Surrogate-model predictions for real and hypothetical materials (not first-principles results).

Calculations on the GeHg₈Mg₃Te₁₂(110) surface (space group P1, triclinic) with ML-r²SCAN+rVV10 yield a surface energy σ of 0.30 J m⁻². Calculations on the (021) surface of AgZnInSe3 (space group C2221) with ML-r²SCAN+rVV10 yield a surface energy σ of 0.50 J m⁻². Calculations on the (10-14) surface of LiTh (space group R-3m) with ML-DFT (r2SCAN) yield a surface energy σ of 0.85 J m⁻². With ML-RPBE, we obtain for the Bi₄Pt₃Te₂(100) surface (space group C2/m, monoclinic) a surface energy σ of 0.13 J m⁻². With ML-DFT (r2SCAN), we obtain for the Cr₆Sn₆Y(100) surface (space group Amm2, orthorhombic) a surface energy σ of 1.01 J m⁻². With ML-DFT (r2SCAN), we obtain for a (101) slab of Cs₂FeO₄ (cesium ferrate(VI)) (space group Pnma, orthorhombic) a surface energy σ of 0.25 J m⁻². Calculations on the At₃CTh₂(210) surface (space group Pbcn, orthorhombic) with ML-r²SCAN+D4 yield a surface energy σ of 0.21 J m⁻². Calculations on the (010) surface of Sr2Ge (space group Pnma) with ML-r²SCAN+rVV10 yield a surface energy σ of 0.76 J m⁻².